{"compound": "Cr2Fe2Bi4O13", "space_group": "No. 166", "method": "ML-r2SCAN+U", "plasma frequency [eV]": 0.78}
{"compound": "ThCr2Si2-type LaNi2As2(103)", "method": "ML-DFT-r2SCAN", "r²SCAN ΔE_ads(S) [eV]": -1.22}
{"compound": "BiSbXe2F14", "space_group": "No. 1", "method": "ML-r2SCAN+rVV10", "formation energy per atom [eV per atom]": -1.75}
{"compound": "amorphous ZrO2 with a crystalline V3MoN4 overlayer, with 7 interfacial O atoms per nm²", "method": "ML-DFT-r2SCAN", "remark": "a learned potential made the glass", "unrelaxed interfacial separation energy per unit area [J/m²]": 3.76}
{"compound": "junction between GaN and In0.75Al0.25As0.5P0.5, (110) orientation, at the in-plane lattice constant of InP", "method": "ML-HSE06+SOC", "remark": "this method failed a lab check", "ΔE_c (second layer relative to the first layer) [eV]": 0.08}
{"compound": "melt-quenched amorphous germanium-tellurium-sulfur (17 at.% Ge, 52 at.% Te and 31 at.% S)", "method": "ML-r2SCAN+D3", "remark": "a learned potential made the glass", "per-atom formation energy [eV per atom]": -0.03}
{"compound": "Pr2(ThN2)3", "space_group": "No. 12", "method": "ML-DFT-r2SCAN", "r2SCAN-calculated ε_inf": 7.98}
{"compound": "junction between BaTiO3 and K0.5Ag0.5Ta0.5Nb0.5O3, (001) orientation, at the in-plane lattice constant of AgTaO3", "method": "an ML model of a dielectric-dependent hybrid+SOC", "remark": "this method failed a lab check", "ΔE_v (first layer relative to the second layer) [eV]": 0.02}